Al4CdAs4Se (space group R3m, rhombohedral), Li_Cd
functional: ML-r2SCAN with HSE06 band edges
remark: further charges may be stable
acceptor ionization energy (-1/0): 0.33 eV

SrS3 (space group P-421m), N on S's site
functional: ML-r2SCAN with HSE06 band edges
remark: further charges may be stable
acceptor ionization energy (-1/0): 1.70 eV

Ga2Sr3P4 (space group C2/c, monoclinic), Fe_Ga
functional: ML-HSE
remark: further charges may be stable
acceptor ionization energy (-1/0): 0.63 eV

CdZnAs4 (space group P21/c), Cd on As's site
functional: ML-DD-RSH-CAM
remark: further charges may be stable
acceptor ionization energy (-1/0): 0.73 eV

NbDySr2O6 (space group P2_1/c, monoclinic), W_Nb
functional: ML-r2SCAN with HSE06 band edges
remark: further charges may be stable; 4f levels left out
acceptor ionization energy (-1/0): 4.51 eV

Ga4Sb3P (space group I-42m), Cr on Sb's site
functional: ML-HSE
remark: further charges may be stable
acceptor ionization energy (-1/0): 0.24 eV

VCu3S4 (space group P-43m, cubic), H_i
functional: ML-r2SCAN with HSE06 band edges
remark: further charges may be stable
acceptor ionization energy (-1/0): 1.69 eV

Sr3Al3Ge2NbO14 (space group P321, trigonal), W_Nb
functional: ML-HSE
remark: further charges may be stable
acceptor ionization energy (-1/0): 4.79 eV